Surrogate-model predictions for materials that may not exist (not first-principles results).

compound; theory; closest atomic contact across the interface [Å]
BeSe (110)/CuInSe₂ (110) stack; ML-r2SCAN+rVV10; 2.22
Mn₂Au (110)/MgO (100) stack; ML-r2SCAN+rVV10; 2.29
Ti₂AlN (0001)/Zr₂N₂S (0001) stack; ML-r2SCAN+rVV10; 2.03
C2/c Nb2O5(100) on P63/mmc BaAgSb(10-12); ML-r2SCAN+rVV10; 2.40
Mg (101̄0)/ZnSe (111)B stack, lattice match 4; ML-r2SCAN+rVV10; 2.53
BaNb₇O₉ (001)/ZrSi₂ (010) stack; ML-r2SCAN+rVV10; 2.19
Fm-3m SrS(100) on Amm2 BaTiO3(100); ML-r2SCAN+rVV10; 2.51
CdTe (111)A/hexagonal MoTe₂ (0001) stack, lattice match 2; ML-r2SCAN+rVV10; 3.36
NiMnSb (110)/YP (100) stack; ML-r2SCAN+rVV10; 2.31
Pt (110)/Zn₂SnO₄ (100) [spinel (110)] stack, lattice match 2; ML-r2SCAN+rVV10; 2.02
Fm-3m Ir(111) on F-43m InP(110); ML-r2SCAN+rVV10; 2.27
P-3m1 CaMg2As2(0001) on R-3 Zn2SiO4(12-3-1), fit 3; ML-r2SCAN+rVV10; 1.93
Ca₃SiO (100)/KInTe₂ (100) stack; ML-r2SCAN+rVV10; 3.02
AlSb (110)/Gd₃NbO₇ (010) stack; ML-r2SCAN+rVV10; 1.72
P63/mcm Nb5N6(0001) on F-43m InP(100), fit 2; ML-r2SCAN+rVV10; 2.41
C2/m BiS2(10-1) on P63/mmc Ru(0001); ML-r2SCAN+rVV10; 2.28
Zr₅Ge₃ (0001)/CaZrO₃ (001) stack; ML-r2SCAN+rVV10; 2.09
Amm2 La4O4Se3(100) on I4/mmm Ba2HfS4(001); ML-r2SCAN+rVV10; 2.70
HfSe₂ (0001)/BiI₃ (0001) stack, lattice match 2; ML-r2SCAN+rVV10; 3.72
In (110)/W₂P (001) (I4₁/amd) stack; ML-r2SCAN+rVV10; 2.83
Mo₂N (100)/SnSe (100) (Pnma) stack; ML-r2SCAN+rVV10; 2.63
InF₃ (011̄2)/BeS (110) stack; ML-r2SCAN+rVV10; 1.53
R-3m KPrS2(10-14) on R-3m Ba2NF(10-14); ML-r2SCAN+rVV10; 2.42
CaMg₂Bi₂ (0001)/Bi₂Te₂Se (0001) stack, lattice match 2; ML-r2SCAN+rVV10; 3.04
Co₂MnGe (110)/Hf₃AlN (001) stack, lattice match 2; ML-r2SCAN+rVV10; 2.36
tetragonal YSi₂ (001)/Sr₃Sn₂O₇ (100) stack; ML-r2SCAN+rVV10; 1.73
Fm-3m YH2(111) on Pm-3m MgAu(110); ML-r2SCAN+rVV10; 2.04
IrO₂ (110)/AlF₃ (101̄4) stack, lattice match 3; ML-r2SCAN+rVV10; 1.84
MgAu (110)/MgSe₂ (100) stack; ML-r2SCAN+rVV10; 2.54
ScPO₄ (100)/Al₂Ge₂O₇ (100) stack; ML-r2SCAN+rVV10; 1.87
PaAs (100)/SrSe (100) stack; ML-r2SCAN+rVV10; 3.08
Fm-3m ScB12(100) on P63mc AlN(0001)B, fit 3; ML-r2SCAN+rVV10; 1.58